Estimated by a model fitted to DFT

α-Al2O3, Sn at a site normally held by Al adjacent to one Mg atom in place of a host Al atom by ML-HSE06 => neutral-state association energy 5.82 eV